Machine-learning estimates, not calculations

Crystal & System & Method & Remark & Result \\
\hline
4H-SiC & pair made of a N substitutional on C and a Sc substitutional on C (N_C–Sc_C) & ML-HSE06 & shallow levels aren't counted & charge-state transition level (3+/2+) under the CBM 3.05 eV \\
cubic GaSb & pair made of a Se substitutional on Sb and the C interstitial (Se_Sb–C_i) & surrogate HSE06 & - & pairing energy for neutral defects (positive means attraction) 0.69 eV \\